| Crystal | Symmetry | System | Theory | Remark | Result |
|---|---|---|---|---|---|
| Lu3ScSe6 | P2_1/c | - | ML-HSE06 | - | formation energy -2.00 eV atom⁻¹ |
| 1L-antimonene supported on TiC(100) | - | - | ML-r2SCAN+rVV10 with HSE06 band edges | this method failed a lab check | electron barrier height 0.86 eV |
| Al2Ba | P4/nmm | - | ML-r²SCAN | - | formation energy -0.25 eV atom⁻¹ |
| AlLa3O6 | Cmc2_1 | point defect Si_Al | ML-HSE06 | further charges may be stable | (-/0) defect level above the top of the valence band 5.31 eV |
| Rb2KMg2F7 | I4/mmm | (001) surface | ML-r2SCAN+rVV10 | - | ionisation energy 6.28 eV |
| LiSc8Te2S9 | Cmcm | - | ML-GGA-PBEsol | - | ρ(300 K) 48 micro-ohm cm |
| Ir (iridium) | Fm-3m | dilute Ba solute | ML-r²SCAN | - | heat of solution ΔH_sol from the pure element 5.51 eV |
| amorphous Hf71Sc22As7 oxide | - | - | ML-r2SCAN+rVV10 | a learned potential made the glass | density (d) 8.07 g/cm3 |
| amorphous Sn24.8Mg7.3In4.4O63.5 | - | - | ML-r²SCAN | a learned potential made the glass | ε(0) 14.2 |
| Cu3MnSe4 | I-42m | (101) slab | ML-r²SCAN | - | surface energy per unit area 0.44 J/m^2 |
| NiTiMoO6 | Cm | - | ML-r2SCAN+U | - | electron effective mass 3.2 m0 |
| cubic NaF(100)/orthorhombic SrGd2O4(001) interface | - | - | ML-r2SCAN+rVV10 | this method failed a lab check | interfacial work of separation 0.59 J/m^2 |
| Cl8F7N2Nb | P2_1/c | (001) slab | ML-r2SCAN+rVV10 | - | surface energy per unit area 0.15 J/m^2 |
| AsBeCs | P6_3/mmc | (11-24) slab | ML-r²SCAN | - | surface energy per unit area 0.34 J/m^2 |
| CoZn3 | I4/mmm | (001) surface | ML-r²SCAN | - | surface energy per unit area 1.51 J/m^2 |
| CCuTi2 | P6_3/mmc | - | ML-r²SCAN | - | predicted band gap 0.00 eV |